# Learned estimates of DFT results (not simulated directly)

[ML-r²SCAN with hybrid band edges] amorphous La2Sn2O7 on top of InP (remark: a learned potential made the glass; this method failed a lab check): conduction band discontinuity ΔEc (positive if higher in La2Sn2O7) = 0.87 eV
[ML-r²SCAN with hybrid band edges] amorphous Y0.6Ga0.4O1.5 on top of InAs (remark: a learned potential made the glass; this method failed a lab check): conduction band discontinuity ΔEc (positive if higher in Y0.6Ga0.4O1.5) = 2.64 eV
[ML-r²SCAN with hybrid band edges] amorphous Hf0.7Ti0.3O2 on top of Ge7Sn (remark: a learned potential made the glass; this method failed a lab check): conduction band discontinuity ΔEc (positive if higher in Hf0.7Ti0.3O2) = 2.35 eV
[ML-r²SCAN with hybrid band edges] amorphous SiO1.45N0.36 on top of 1L MoTe2 (remark: a learned potential made the glass; this method failed a lab check): conduction band discontinuity ΔEc (positive if higher in Si1O1.45N0.36) = 2.18 eV
[ML-r²SCAN with hybrid band edges] amorphous In0.8Nb0.2O1.7 on Ge (remark: a learned potential made the glass; this method failed a lab check): conduction band discontinuity ΔEc (positive if higher in In0.8Nb0.2O1.7) = -0.09 eV
[ML-r²SCAN with hybrid band edges] amorphous NbO2 on InGaAs2 (remark: a learned potential made the glass; this method failed a lab check): conduction band discontinuity ΔEc (positive if higher in NbO2) = 1.38 eV
[ML-r²SCAN with hybrid band edges] amorphous Hf0.8Ho0.2O1.63N0.18 on top of 4H-SiC (remark: a learned potential made the glass; this method failed a lab check; 4f levels left out): conduction band discontinuity ΔEc (positive if higher in Hf0.8Ho0.2O1.63N0.18) = 0.53 eV
[ML-r²SCAN with hybrid band edges] amorphous Nb0.7Si0.3O1.43N0.61 on top of 4H-SiC (remark: a learned potential made the glass; this method failed a lab check): conduction band discontinuity ΔEc (positive if higher in Nb0.7Si0.3O1.43N0.61) = -0.32 eV
[ML-r²SCAN with hybrid band edges] amorphous Ga0.5Zn0.5O0.91N0.23 on top of 4H-SiC (remark: a learned potential made the glass; this method failed a lab check): conduction band discontinuity ΔEc (positive if higher in Ga0.5Zn0.5O0.91N0.23) = -1.46 eV
[ML-r²SCAN with hybrid band edges] amorphous Y0.8Ti0.2O1.6 on top of InAlAs2 (remark: a learned potential made the glass; this method failed a lab check): conduction band discontinuity ΔEc (positive if higher in Y0.8Ti0.2O1.6) = 1.62 eV
[ML-r²SCAN with hybrid band edges] amorphous La0.5Ba0.5O0.91N0.23 on GaN (remark: a learned potential made the glass; this method failed a lab check): conduction band discontinuity ΔEc (positive if higher in La0.5Ba0.5O0.91N0.23) = 0.32 eV
[ML-r²SCAN with hybrid band edges] amorphous Zn0.6Ti0.4O1.02N0.25 on top of Si (remark: a learned potential made the glass; this method failed a lab check): conduction band discontinuity ΔEc (positive if higher in Zn0.6Ti0.4O1.02N0.25) = 0.39 eV
[ML-r²SCAN with hybrid band edges] amorphous Ca0.6Al0.4O1.2 on Si3Ge (remark: a learned potential made the glass; this method failed a lab check): conduction band discontinuity ΔEc (positive if higher in Ca0.6Al0.4O1.2) = 1.88 eV
[ML-r²SCAN with hybrid band edges] amorphous Si0.8B0.2O1.9 on top of GaSb (remark: a learned potential made the glass; this method failed a lab check): conduction band discontinuity ΔEc (positive if higher in Si0.8B0.2O1.9) = 4.00 eV
[ML-r²SCAN with hybrid band edges] amorphous Ga0.6Mg0.4O0.79N0.34 on 4H-SiC (remark: a learned potential made the glass; this method failed a lab check): conduction band discontinuity ΔEc (positive if higher in Ga0.6Mg0.4O0.79N0.34) = -1.02 eV
[ML-r²SCAN with hybrid band edges] amorphous Zr3N4 on monolayer MoS2 (remark: a learned potential made the glass; this method failed a lab check): conduction band discontinuity ΔEc (positive if higher in Zr3N4) = 0.96 eV